ML-r2SCAN+U gives AcMn(CO3)2 (space group R-3, no. 148) a zero point energy of 96 meV/atom.
ML-DFT-r2SCAN gives argyrodite Li6O(PO4)Cl a zero point energy of 80 meV/atom.
ML-DFT-r2SCAN predicts that AgAlSi4O10 (space group P2/c) has a zero point energy of 97 meV/atom.
ML-r2SCAN+U predicts that Cr2VSO6 (space group R3, no. 146) has a zero point energy of 78 meV/atom.
ML-DFT-r2SCAN predicts that Sr2PrAlO5 (space group Ima2, no. 46) has a zero point energy of 58.0 meV/atom.
ML-r2SCAN+rVV10 gives BAsS4 (space group I222) a zero point energy of 57.0 meV/atom.
ML-DFT-r2SCAN predicts that ScPd2Sn (space group P2/m, no. 10) has a zero point energy of 23.5 meV/atom.
ML-r2SCAN+rVV10 gives Tl2SnS3 (space group P-1, no. 2) a zero point energy of 26.0 meV/atom.